Estimates, from a fitted model

Short answer: ML-estimated C12 of Nb₃Cu is 159 GPa.